Estimated by a model fitted to DFT

formula, functional, remark, result
Fd-3m ZnAl2O4(100) on C2/c NdB3O6(10-1), ML-predicted r2SCAN+rVV10, -, ideal work of separation (W_sep) 1.83 J/m²
Pnna GeAsSe(001) covered by Fm-3m ZrN(100), ML-predicted r2SCAN+rVV10, this method failed a lab check: work of separation, ideal work of separation (W_sep) 0.95 J/m²
Fd-3m ZnCr2O4(111) on P63/mmc MoTe2(0001), ML-predicted r2SCAN+rVV10, -, ideal work of separation (W_sep) 0.37 J/m²
R-3c Al2O3(0001) on R-3m KYS2(0001), ML-predicted r2SCAN+rVV10, -, ideal work of separation (W_sep) 0.71 J/m²
P4mm BaTiO3(100) covered by P-4m2 InGaAs2(001) [zincblende (100)], ML-predicted r2SCAN+rVV10, -, ideal work of separation (W_sep) 1.27 J/m²
P6/mmm YSi2(10-10) covered by P63/mmc Mg(10-10), ML-predicted r2SCAN+rVV10, -, ideal work of separation (W_sep) 1.51 J/m²
I4/mmm Ba2ZnN2(001) covered by P6222 NbSi2(0001), ML-predicted r2SCAN+rVV10, this method failed a lab check: work of separation, ideal work of separation (W_sep) 1.6 J/m²
P21/c As2Se3(010) covered by Fm-3m Mg2Ge(110), ML-predicted r2SCAN+rVV10, -, ideal work of separation (W_sep) 0.79 J/m²
Pm-3m VTc(111) covered by Cmcm ZrSi2(010), ML-predicted r2SCAN+rVV10, -, ideal work of separation (W_sep) 5.37 J/m²
P63/mmc Ti2GaN(0001) on Pm-3m NbIr3(111), ML-predicted r2SCAN+rVV10, -, ideal work of separation (W_sep) 5.71 J/m²
F-43m Li2AgSb(100) covered by P212121 KAs(001), ML-predicted r2SCAN+rVV10, -, ideal work of separation (W_sep) 0.73 J/m²
Co(0001)/GeO2(101) (rutile type) stack, ML-predicted r2SCAN+rVV10, this method failed a lab check: a work of adhesion's change between two substrates, separation work 1.97 J/m²
La(001) on TiN(001) (rock salt structure), ML-predicted r2SCAN+rVV10, "this method has passed no lab check, and failed one on pairs that react", separation work 1.56 J/m²
P41212 Ti5Si4(100) covered by Pm-3m LaZn(111), ML-predicted r2SCAN+rVV10, -, ideal work of separation (W_sep) 2.86 J/m²
Pnma FeB(001) on P63/mmc Ho(10-10), ML-predicted r2SCAN+rVV10, -, ideal work of separation (W_sep) 3.55 J/m²
I4/mmm VNi3(001) covered by Pm-3m NbO(100), ML-predicted r2SCAN+rVV10, -, ideal work of separation (W_sep) 4.57 J/m²